Estimates, from a fitted model

Columns: ML-estimated thermal expansion coefficient α [10⁻⁶/K]; ML-estimated maximum zone-centre phonon frequency [cm⁻¹]; ML-estimated enthalpy of formation [eV per atom]; ML-estimated melting point [K]; ML-estimated Debye temperature [K]
Sc0.86Y0.14BO3 | 4.6, 1334, -3.36, 1806, 651
AlTmMgO4 | 8, 773, -3.57, 2138, 599
Fe1.8Co0.2Ni0.65C0.27 | 11, 558, -0.01, 1425, 393
PCl5 | 34, 608, -0.75, 252, 160
BaFePb2Se2ClO7 | 15, 773, -1.53, 1180, 242
Fe1.1Rh0.9 | 10, 245, -0.14, 1684, 367
Pr2In3As5 | 11, 209, -0.81, 1377, 243
Pt0.8Ir0.2 | 8, 184, 0.07, 1883, 251
MgCoSi0.9Ge0.1O4 | 10, 971, -2.61, 1728, 649
Ti3AlNO | 9, 589, -1.75, 2168, 633
orthorhombic Nd3Ge6Au4 (No. 62) | 15, 210, -0.63, 1291, 245
Cd5Bi3Se12 | 14, 215, -0.44, 993, 171
La2SeB | 10, 499, -1.27, 1835, 252
Sr3Cr2(SiO4)3 | 8, 952, -3.13, 2138, 607
K2Zn2Ag8Sn2S11 | 15, 387, -0.53, 1073, 200
hexagonal BaHfSe3 (No. 185) | 14, 244, -1.88, 1796, 211
Ti3Si0.8Ge0.2C2 | 9, 677, -0.90, 2483, 765
MnFe0.2Co1.8O4 | 11, 677, -1.63, 1653, 485
MnGa2H8 | 22, 2197, 0.03, 424, 286
tetragonal TmCoSi (No. 129) | 11, 359, -0.77, 1832, 361
Rb2SmH5 | 22, 1313, -0.44, 951, 237
ErTiSbO5 | 8, 811, -2.93, 1545, 399
CdO2 | 12, 840, -0.84, 1272, 370
Fe4SiC4 | 9, 879, 0.02, 1545, 624